Surrogate-model predictions

## 4H-SiC (P63mc), Sb on Si's site next to interstitial K
ML-HSE06 hybrid DFT results
Eb (isolated defects minus complex) for Sb_Si⁺ + Kᵢ⁺ + 2 e⁻ ⇌ (Sb_Si–Kᵢ)⁰: 0.09 eV

## theta-Al₂O₃, Cr in an interstitial position adjacent to H in an interstitial position
ML-predicted HSE06 hybrid DFT results
Eb (isolated defects minus complex) for Crᵢ⁰ + Hᵢ⁻ ⇌ (Crᵢ–Hᵢ)⁻: 0.52 eV

## HfO2 (Pca21), Bi migration by the interstitial mechanism, polar orthorhombic, charge +3
estimated r2SCAN meta-GGA results
migration barrier: 2.07 eV

## Si-I, Pd at a substitutional site adjacent to Sb at a substitutional site
ML-predicted HSE06 hybrid DFT results
Eb (isolated defects minus complex) for neutral pair from neutral constituents: 0.85 eV

## HfZrO4 (Pc), Ag on Zr's site next to La on Zr's site, an ordered alloy
ML-predicted HSE06 hybrid DFT results
Eb (isolated defects minus complex) for neutral pair from neutral constituents: 0.91 eV

## wurtzite AlN (P6₃mc, #186), Fe dopant on an Al site adjacent to a K dopant on an Al site
estimated HSE06 hybrid DFT results
remark: shallow levels aren't counted
(2-/3-) defect level above the top of the valence band: 4.56 eV